Estimated by a model fitted to DFT

| crystal | theory | remark | result |
|---|---|---|---|
| Zn(0001)/N-terminated Ti3AlN(111) stack | estimated r2SCAN+rVV10 | this method has passed no lab check, and failed one on pairs that react | separation work 1.69 J/m^2 |
| YGe(111) deposited on RuSi(110) | estimated r2SCAN+rVV10 | this method failed a lab check: work of separation | ideal work of separation (W_sep) 2.67 J/m^2 |
| Pd7Se2(001) deposited on Ge2ON2(100) | estimated r2SCAN+rVV10 | this method failed a lab check: work of separation | ideal work of separation (W_sep) 2.3 J/m^2 |
| TiAlN2(001) [rock salt (100)] deposited on ZrSi2(010) | estimated r2SCAN+rVV10 | - | ideal work of separation (W_sep) 2.72 J/m^2 |
| Cu6Sn5(100) deposited on AlAs(110) | estimated r2SCAN+rVV10 | this method failed a lab check: work of separation | ideal work of separation (W_sep) 1.06 J/m^2 |
| TaB(111) deposited on cubic SrZrO3(100) | estimated r2SCAN+rVV10 | this method failed a lab check: work of separation | ideal work of separation (W_sep) 1.7 J/m^2 |
| YCuO2(11-20) deposited on AgAlS2(101) | estimated r2SCAN+rVV10 | - | ideal work of separation (W_sep) 1.19 J/m^2 |
| R-3m Bi2GeTe4(0001) on Pna21 CdP2(100) | estimated r2SCAN+rVV10 | - | ideal work of separation (W_sep) 0.41 J/m^2 |